Formula  Space group  System  Method  Remark  Result
tetragonal IrO2(100)/orthorhombic InGaN2(100) [wurtzite (11-20)] interface  -  -  ML-r2SCAN+rVV10 with HSE06 band edges  this method failed a lab check  electron barrier 0.29 eV
Mg3ZrRh2  Amm2  (100) slab  ML-r²SCAN  -  work function 3.51 eV
NbS3 (niobium trisulphide)  P-1  sulfur-site phosphorus  ML-r2SCAN+rVV10 with HSE06 band edges  further charges may be stable  transition level above valence band (0/-1) 0.91 eV
HfCuGa  Ama2  -  ML-r²SCAN  -  plasma frequency 3.20 eV
TiGeNOF9  P213  nitrogen diffusion via vacancies, ion charge: 2, path: the easiest  ML-HSE06 on a learned potential's paths  -  migration barrier 1.47 eV
Ba4La3Al  P4/mmm  -  ML-r²SCAN  -  plasma frequency 2.02 eV
Mn2Ge  Pnma  (021) slab  an ML model of the study of adsorption in HSE06+D4 (starting from r2SCAN's structures)  -  adsorption energy of S by HSE06+D4 -2.14 eV
Ag2BeSnSe4  I-4  selenium-site bromine  ML-r2SCAN+rVV10 with HSE06 band edges  further charges may be stable  transition level above valence band (+1/0) 1.14 eV
GdSn3  I41/acd  (001) slab  ML-r²SCAN  -  surface energy 0.68 J/m2
stack with a mixed oxide of cesium (75%) and yttrium (25%) between amorphous SiO2 and amorphous HfO2  -  -  ML-r²SCAN  a learned potential made the glass; this method failed a lab check; the HfO2 is largely crystalline  threshold shift -1.790 V
ZrTi3TaNi3Sb4  R3m  -  ML-r²SCAN  -  phonon-limited resistivity at 300 K 97 μΩ cm
tetragonal Zr3GeO8(001) on a rhombohedral MgTiO3(10-14) substrate  -  -  ML-r2SCAN+rVV10 with HSE06 band edges  -  valence offset (film less substrate) 0.00 eV
In0.5625Al0.4375As0.4375P0.5625–InSb0.0625As0.9375 heterointerface (substrate: GaSb(110))  -  -  ML-HSE06 with spin–orbit coupling  this method failed a lab check  hole barrier from the first layer into the second -0.28 eV
Li2Tl2ThS4  C2/m  sulfur vacancy  ML-HSE  further charges may be stable  transition level above valence band (0/-1) 2.47 eV
(Bi2O3)0.78(K2O)0.22 glass  -  -  ML-r2SCAN+rVV10  a learned potential made the glass  Young's modulus 32.7 GPa
In0.75Al0.25As0.875Sb0.125–In0.75Ga0.25As0.875P0.125 heterointerface (substrate: InP(001))  -  -  ML-HSE06 with spin–orbit coupling  this method failed a lab check  hole barrier from the first layer into the second 0.14 eV
65.6GeO2·16.9SnO2·11.6WO3·5.8Al2O3 glass  -  -  ML-r²SCAN  a learned potential made the glass  static dielectric constant 7.47
LiGdW2O8 (lithium gadolinium double tungstate)  P-1  -  ML-r²SCAN  -  hole mass 5.6 m_e
AcMnTaS6  P312  (11-20) slab, from the bulk band edges  ML-HSE  -  ionization energy 6.48 eV
Li3Ga4Sb3P2  P21  -  ML-r2SCAN+rVV10  -  mean electron mass 0.276 m_e
Cs4CuAuAs2  P21212  -  ML-r2SCAN+rVV10  -  energy of formation -0.51 eV/atom
Cl2PtAg5  I4/mmm  -  ML-r²SCAN  -  shear modulus 16.8 GPa
CuAuSe  Cmcm  -  ML-r2SCAN+rVV10  without LO-TO splitting  top optical phonon 253 cm-1
Al0.375In0.625P–InP0.6875As0.3125 heterointerface (substrate: InP(110))  -  -  ML-HSE06 with spin–orbit coupling  this method failed a lab check  electron barrier from the first layer into the second -0.46 eV
Nb2Pt3Se8  Pbam  Br on Se's site  ML-r2SCAN with HSE06 band edges  further charges may be stable  transition level above valence band (+1/0) 0.84 eV
76.5SiO2·17.6Al2O3·5.9MgO glass  -  -  ML-r2SCAN+rVV10  a learned potential made the glass  density 2.43 g/cm³
bilayer AgC2S2O6F6  -  -  ML-r2SCAN+rVV10  this method failed a lab check  work of separation 0.157 J/m²
Ba2SrB6O12  R-3c  -  ML-r2SCAN, quasi-harmonic to first order  -  mean linear thermal expansion at 300 K by r2SCAN 10.3 10⁻⁶/K
Co69Nb15Sb16 glass  -  -  ML-r²SCAN  a learned potential made the glass; the modulus is about 15% above a fully relaxed glass's  Young's modulus 126 GPa
Al2SiO5(101)–Zr(0001) interface  -  -  ML-r2SCAN+rVV10 with HSE06 band edges  -  electron barrier 2.18 eV
Cd0.125Zn0.875O/Al0.625Ga0.375N on Mg0.3125Zn0.6875O(0001)  -  -  ML-HSE06 with spin–orbit coupling  this method failed a lab check  electron barrier from the first layer into the second 1.36 eV
GdCuO2  R-3m  -  ML-r²SCAN  -  mean electron mass 0.88 m_e